titanium nitride (001)/molybdenum mononitride (10−10) by ML-r2SCAN+rVV10 (remark: this method failed a lab check) => work of separation 2.14 J m⁻²
Ba3IrO6 (I4/m), O migration by the interstitial mechanism, charge: -2, path: the easiest by ML-r2SCAN on a learned potential's paths => activation energy for migration 0.84 eV
GaAlSb2 (I-42d), Al and Ga on each other's sites, charge: 0 by ML-r2SCAN+rVV10 => E_f (close antisite pair) 0.05 eV
Ga2AlAsTe3 (#7), As_i defect, under the most favorable growth conditions for the defect by ML-r2SCAN+rVV10 with HSE06 band edges (remark: further charges may be stable) => formation energy ΔEf with the Fermi level at the center of the bandgap 2.40 eV